Task: estimate the ML-r²SCAN result for Cd5Bi [P6/mmm, no. 191].
Answer: predicted VBM–CBM gap 0.00 eV

Task: estimate the ML-r²SCAN result for arsenic in molybdenum at 800 K.
Answer: free energy of solute segregation to grain boundaries -1.19 eV

Task: estimate the ML-r²SCAN result for Zr2P (111) [P42/mnm, no. 136].
Answer: DFT-r2SCAN adsorption energy of atomic hydrogen -1.39 eV

Task: estimate the ML-HSE result for KLuGeS3 [P21/m, no. 11].
Answer: predicted VBM–CBM gap 1.75 eV

Q: What does ML-r2SCAN+rVV10 with HSE06 band edges give for monolayer BiOI on TaN(100) (remark: this method failed a lab check)?
A: The Schottky barrier height for electrons is -0.80 eV.

Q: What does ML-RPBE give for Sc8MnTe4S15 (110) [F-43m, no. 216]?
A: The E_ads of CO (RPBE) is -0.53 eV.

Task: estimate the ML-HSE result for RbCu3O2 [Imma, no. 74].
Answer: predicted VBM–CBM gap 2.52 eV

Task: estimate the ML-r²SCAN result for CdMn4Se5 (100) [I-4m2, no. 119].
Answer: ionisation energy 5.88 eV

Task: estimate the ML-HSE result for Ca3NiCoMnO6 [C2, no. 5].
Answer: predicted VBM–CBM gap 3.32 eV

Q: What does ML-r²SCAN give for La2Pt3Ge5 [Ibam, no. 72]?
A: The electrical resistivity at 300 K is 51 μΩ cm.

Task: estimate the ML-HSE result for amorphous La57Si43 oxide (remark: a learned potential made the glass).
Answer: predicted E_g (with band tails) 5.60 eV

Q: What does ML-r²SCAN give for the NbIr/Si(110) interface, with Ga segregation?
A: The energy per unit interface area is 0.27 J/m^2.